A fitted model's guesses.

We ran ML-r2SCAN+U and HSE06 on GeCoO(SO4) [P-1, triclinic] and found that its high-frequency dielectric constant is 3.19.
When Ti5Si2Bi [I4/mcm] is calculated with ML-r²SCAN, the predicted energy band gap is 0.00 eV.